Crystal; Symmetry; System; Functional; Remark; Result
Mn4SnO8; C2/m; -; ML-r2SCAN+U; -; modulus of rigidity 50 GPa
Ni5GeB2; I4/mcm, #140; (101) surface; ML-DFT (r2SCAN); -; surface energy σ 1.9 J m-2
ZrOs/Si(100), with interfacial Er; -; -; ML-DFT (r2SCAN); -; interfacial energy σ 0.4 J m-2
Tl2SeS; P-6m2; -; ML-r2SCAN+rVV10; -; ΔH_f -0.3 eV atom⁻¹
Ni10GaB3; Fm-3m, #225; (110) surface; an ML model of the study of adsorption in HSE06 (starting from r2SCAN's structures); -; energy of adsorption of CO from the Heyd–Scuseria–Ernzerhof (HSE06) functional -2.1 eV
Hf3Au3GaSn2; Imm2; (031) surface; ML-DFT (r2SCAN); -; surface energy σ 1.6 J m-2
LaMgIn2Zn; I-4m2, #119; -; ML-DFT (r2SCAN); -; ΔH_f -0.5 eV atom⁻¹
Li2MgSi; P-43m, #215; Cu incorporated on the Mg sublattice, defect formation energy minimized over growth conditions; ML-r2SCAN with HSE06 band edges; further charges may be stable; defect formation enthalpy with the Fermi energy at midgap 0.4 eV